Assume the ML-estimated elastic constant C12 of DyTaTe4 is 35.1 gigapascals.